Machine-learning estimates for known or invented materials (not calculations):

According to ML-r²SCAN, the Hf–Nb exchange defect in HfNbO4 in P2_1/c (charge: 0) has a formation energy of a pair of neighbouring anti-site defects of -0.5 eV.